ML-r2SCAN predicts that LaSb3S6 (P2_1/m, monoclinic) has a shear modulus of 14.9 GPa.